Estimates, from a fitted model

# ML-estimated atomic volume Ω [Å³]; ML-estimated enthalpy of formation [eV/at.]
Na4NiMo3O12: 13.7 -2.0
Gd<sub>3</sub>Li<sub>3</sub>I<sub>2</sub>F<sub>22</sub>: 13.9 -3.0
Gd2Se2S: 25 -2.2
Rb<sub>2</sub>LiGaC<sub>6</sub>N<sub>6</sub> (Fm-3m, #225): 20 -0.17
Ge<sub>3</sub>Cu<sub>3</sub>Sn<sub>2</sub>P<sub>6</sub>: 19.2 -0.13
RbNb6I11: 34 -0.72
Cr<sub>2</sub>SbSe<sub>4</sub>: 22 -0.56
KNaTiF6: 15.2 -3.4
RbPO<sub>2</sub>: 18.6 -2.2
Ca<sub>3</sub>Ge<sub>13</sub>Rh<sub>4</sub>: 18.7 -0.49
CdAsPH4C6O5 (P21/c): 11.9 -0.66
AsSeI3F6: 23 -1.3
AlNa3P3AuO9 (P213): 14.0 -2.4
NaDy(WO4)2: 12.6 -2.7
Ba<sub>17</sub>Yb<sub>16</sub>Zn<sub>7.84</sub>Fe<sub>0.16</sub>Pt<sub>4</sub>O<sub>57</sub>: 14.4 -2.9
TiPt<sub>8</sub>Mo<sub>3</sub>: 14.9 -0.44
CeDyO<sub>3</sub>: 15.0 -3.9
Sr2TlZnO5: 14.5 -2.1
Ca(AlAu)2 (I4/mmm): 19.8 -0.65
Cr<sub>3</sub>Ba<sub>5</sub>F<sub>19</sub>: 15.1 -3.7
Ba2SiGe2: 30 -0.59
TbH2IO2 (P21/m): 15.1 -2.1
Rb4Fe6Si3O17: 14.1 -2.2
Li<sub>3</sub>BHIO<sub>2</sub>: 15.7 -1.8